Estimates, from a fitted model

# ML-estimated phonon thermal conductivity [W/(m K)]
Pt5SiSb3 = 1.40
CuRuSO = 8.0
KMnN = 4.95
SbGeS3 = 1.59
YZr2Bi = 5.7
AgAl0.99Ga0.01Se2 = 0.71
AlCr2AgS5 = 2.86
CeTlNi4Rh3 = 4.09
HoGeTe3 = 1.33
BaAg2Se2 = 0.81
Ag0.42Au0.58LaSb2 = 1.88
Sr0.245Ca0.735Fe4Sb12.08 = 1.54
ZnAl4P4S = 18.3
Ca0.282Yb0.658Fe4Sb12.07 (Im-3) = 1.20
Ge0.9696Hf0.0404Te = 1.53
Y0.42Tb0.58In5Rh = 2.52
NiSb2Te = 2.63
Ba3Te5Sb = 0.53
CuBi0.18Al0.82Te2 = 2.17
ZnCu2Te2 = 1.78
Dy0.2Nd0.8Rh3B = 5.7
SnSbTe3 = 0.57
SrCo4As2 = 3.52
OsSb2S (Im-3) = 4.74